Surrogate-model predictions (not first-principles results).

Crystal; Symmetry; Case; Method; Remark; Result
germanium-antimony-tellurium-selenium glass (17 at.% Ge, 36 at.% Sb, 22 at.% Te and 25 at.% Se); -; -; ML-DFT (r2SCAN); a learned potential made the glass; static dielectric constant 33
GaAlSb2; P-4m2; interstitial Al, in the growth that favours it most; ML-r2SCAN+rVV10 with HSE06 band edges; further charges may be stable; formation energy with Fermi level in mid gap 2.2 eV
(210) GaRhHo surface; Pnma, no. 62; -; ML-DFT-PBEsol; -; work function 3.8 eV
Mn3V2O10; C2/m; -; ML-r2SCAN+rVV10; -; hole mass 4 m_e
tungsten-tellurium glass (21 at.% W and 79 at.% Te); -; -; ML-r2SCAN with HSE06's shift; "a learned potential made the glass; this method failed a lab check"; predicted Tauc gap 1.0 eV
Rh2O3(II)-type alumina; -; Ti_Al; ML-hybrid DFT (HSE06); further charges may be stable; transition level above valence band (0/-1) 6.2 eV
ZnMgY2O5; R-3, no. 148; -; ML-DD-r2SCANH with spin-orbit coupling; -; predicted band gap 6.2 eV
Sc3Ti3Ge3N11; P4bm; -; ML-DFT (r2SCAN); -; formation energy -1.2 eV/atom
AuRh2Ni2Cu3GaNb3; Pmmm, no. 47; -; ML-DFT (r2SCAN); -; predicted band gap 0.0 eV
K6MnO4; P63mc; (10-10) surface, from the bulk band edges; ML-r2SCAN+U; -; ionization potential 1.7 eV
NbRuO4; P-1, no. 2; -; ML-HSEsol; without LO-TO splitting; highest zone-center phonon 823 cm-1
TaLi2KS4; I-42m, no. 121; -; ML-HSEsol; -; formation energy -1.3 eV/atom
Ga3Pd4La2; C2/m, no. 12; -; ML-DFT (r2SCAN); -; predicted band gap 0.0 eV
Ti2Tl2Ag2Br7Cl7; Cmmm; -; ML-r2SCAN+U; -; hole mass 1.3 m_e
Tb2BaSe4; Pnma, no. 62; -; ML-DFT (r2SCAN); -; electron effective mass 0.5 m_e
TlGaSe2 (thallium gallium diselenide); I4/mcm, no. 140; (001) slab; ML-DFT (r2SCAN); -; surface energy 0.2 J/m2
Y5Ge3 on Si(111), with segregated W; -; -; ML-DFT (r2SCAN); -; interface energy 0.4 J/m²
NpNaO4; Cmmm, no. 65; -; ML-r2SCAN+U; without LO-TO splitting; highest zone-center phonon 807 cm-1
AgAu5In4; Amm2, no. 38; -; ML-DFT (r2SCAN); -; formation energy -0.2 eV/atom
junction between YIn0.5Al0.5O3 and Pb0.5Ca0.5SnO3, strained to LaAl0.5Ga0.5O3 (001); -; -; an ML model of a dielectric-dependent hybrid + spin-orbit coupling; this method failed a lab check; electron barrier from the first layer into the second -2.0 eV
Cd2PCl2; P21/c; temperature: 300; ML-DFT (r2SCAN); -; mean lattice thermal conductivity with one isotope of each element at 300 K by the Boltzmann equation in r2SCAN 0.8 W/(m K)
amorphous Sb27S73; -; -; ML-r2SCAN with HSE06's shift; "a learned potential made the glass; this method failed a lab check"; predicted Tauc gap 1.8 eV
MnSr2BaS4; Cmcm, no. 63; -; ML-hybrid DFT (HSE06); -; predicted band gap 2.8 eV
junction between Pb0.5Sr0.5ZrO3 and KSbO3, strained to PrScO3 (001); -; -; an ML model of a dielectric-dependent hybrid + spin-orbit coupling; this method failed a lab check; electron barrier from the first layer into the second -3.7 eV